ML estimates for known or invented materials:

Task: estimate the ML-r²SCAN+rVV10 result for the (101) surface of Ni9Ge2As (P4/mmm).
Answer: work function 4.7 eV

Task: estimate the ML-DFT (r2SCAN) result for the (100) face of Ca2Th3La5O10 (calcium thorium lanthanum oxide) (C2/m, no. 12).
Answer: work function 2.6 eV